Machine-learning estimates, not calculations

With ML-predicted r2SCAN+rVV10, we obtain for ErMg(110) on a Ti₅Al₂C₃(0001) substrate a work of separation of 2.97 J/m².

With ML-predicted r2SCAN+rVV10, we obtain for Pt₂Si(101) on a CoGe₂(110) substrate a work of separation of 2.69 J/m².

With ML-predicted r2SCAN+rVV10, we obtain for Pca21 ZrO2(110) on I41/amd TiO2(101) a work of separation of 1.85 J/m².

With ML-predicted r2SCAN+rVV10, we obtain for ZnAs(001) on a PbS(100) substrate a work of separation of 0.46 J/m².

Calculations on Cu₆Sn₅(100) on a ScPt(110) substrate with ML-predicted r2SCAN+rVV10 yield a work of separation of 2.08 J/m².

With ML-predicted r2SCAN+rVV10, we obtain for Co₂FeAl(110) on a BaAg₅(0001) substrate a work of separation of 2.47 J/m².

Calculations on CoPt(001) on a ScPt₃(100) substrate with ML-predicted r2SCAN+rVV10 yield a work of separation of 4.05 J/m².

Calculations on CuNbO₃(110) on an YPtSb(100) substrate with ML-predicted r2SCAN+rVV10 yield a work of separation of 1.45 J/m².

Calculations on LaZn₅(10-10) on a Co₂MnGe(111) substrate with ML-predicted r2SCAN+rVV10 yield a work of separation of 3.73 J/m².

Calculations on β-W(100) on a ZrSi₂(010) substrate with ML-predicted r2SCAN+rVV10 yield a work of separation of 5.59 J/m².

Calculations on Mg₃NF₃(100) on a rhombohedral GeTe(11-20) substrate with ML-predicted r2SCAN+rVV10 yield a work of separation of 0.37 J/m².

With ML-predicted r2SCAN+rVV10, we obtain for Pb₂ZrTiO₆(100) [perovskite (110)] on a Ge(100) substrate a work of separation of 1.17 J/m².